Surrogate-model predictions

Within surrogate r2SCAN+rVV10, a face-centered cubic Pd (100)/NaCl-type KI (110) stack (remark: this method failed a lab check: work of separation) is found to have a work of interfacial separation of 0.8 J/m^2.

Within surrogate r2SCAN+rVV10, a bcc Cs (110)/cubic ZnTe (110) stack (remark: this method failed a lab check: work of separation) is found to have a work of interfacial separation of 0.5 J/m^2.

Within surrogate r2SCAN+rVV10, a tetragonal MoO2 (101)/hexagonal Hf2S (0001) stack is found to have a work of interfacial separation of 4.3 J/m^2.

a cubic Laves phase LuIr2 (111)/tetragonal GeO2 (101) stack was studied in surrogate r2SCAN+rVV10 (remark: this method failed a lab check: work of separation), where its work of interfacial separation equals 3.5 J/m^2.

an orthorhombic ZrGe2 (021)/cubic ZrRu (100) stack was studied in surrogate r2SCAN+rVV10, where its work of interfacial separation equals 3.9 J/m^2.

Within surrogate r2SCAN+rVV10, a face-centered cubic Pt (110)/antifluorite K2Te (110) stack (remark: this method failed a lab check: work of separation) is found to have a work of interfacial separation of 1.5 J/m^2.

Fm-3m Rb2S(110) on P6/mmm Li3N(10-10) was studied in surrogate r2SCAN+rVV10, where its work of interfacial separation equals 0.4 J/m^2.

a CuZn (110) coating on PbWO4 (001) was studied in surrogate r2SCAN+rVV10 (remark: this method failed a lab check: a work of adhesion's change between two substrates), where its work of separation (WoS) equals 0.5 J/m^2.

Within surrogate r2SCAN+rVV10, a L12 PaIr3 (110)/orthorhombic Sr3GeO (100) stack (remark: this method failed a lab check: work of separation) is found to have a work of interfacial separation of 2.4 J/m^2.

a rhombohedral Sr2NI (10-11)/tetragonal SnO2 (100) stack was studied in surrogate r2SCAN+rVV10, where its work of interfacial separation equals 1 J/m^2.

Within surrogate r2SCAN+rVV10, a B1 LiF (100)/kesterite-type Cu2ZnGeTe4 (001) stack is found to have a work of interfacial separation of 0.2 J/m^2.

Within surrogate r2SCAN+rVV10, a rhombohedral Bi (0001)/hexagonal NiSb (0001) stack is found to have a work of interfacial separation of 1.4 J/m^2.

a cubic V3Sb (111)/hexagonal Zr3Al3C5 (0001) stack was studied in surrogate r2SCAN+rVV10, where its work of interfacial separation equals 3.4 J/m^2.

Within surrogate r2SCAN+rVV10, Cmcm Pd3S(001) on Fddd BaAu2P4(001) (remark: this method failed a lab check: work of separation) is found to have a work of interfacial separation of 2.2 J/m^2.

a V (110) coating on YB2 (10−11) was studied in surrogate r2SCAN+rVV10 (remark: this method has passed no lab check, and failed one on pairs that react), where its work of separation (WoS) equals 3.7 J/m^2.

Within surrogate r2SCAN+rVV10, an orthorhombic Nb2C (100)/hexagonal Zr (10-10) stack is found to have a work of interfacial separation of 5.2 J/m^2.

Within surrogate r2SCAN+rVV10, a bct In (101)/rhombohedral MgPSe3 (0001) stack (remark: this method failed a lab check: work of separation) is found to have a work of interfacial separation of 0.4 J/m^2.

a cubic ZrO2 (110)/SiO2 (110) (I-42d) stack was studied in surrogate r2SCAN+rVV10, where its work of interfacial separation equals 2.4 J/m^2.

Within surrogate r2SCAN+rVV10, a cubic ZrB12 (111)/cubic TiIr3 (111) stack is found to have a work of interfacial separation of 5.9 J/m^2.

Within surrogate r2SCAN+rVV10, a hexagonal Ru (10-10)/orthorhombic SrHfO3 (010) stack (remark: this method failed a lab check: work of separation) is found to have a work of interfacial separation of 2.1 J/m^2.

Within surrogate r2SCAN+rVV10, Pmmn TaNi3(010) on Immm Na2PtO2(011) (remark: this method failed a lab check: work of separation) is found to have a work of interfacial separation of 1.2 J/m^2.

a B1 ThSe (100)/NaCl-type TbAs (100) stack was studied in surrogate r2SCAN+rVV10, where its work of interfacial separation equals 1.5 J/m^2.

a Fe2P-type Pd2Si (10-10)/tetragonal CoPt (101) stack was studied in surrogate r2SCAN+rVV10, where its work of interfacial separation equals 3.5 J/m^2.

a cubic spinel ZnAl2S4 (111)/rhombohedral RbNdS2 (0001) stack was studied in surrogate r2SCAN+rVV10, where its work of interfacial separation equals 0.8 J/m^2.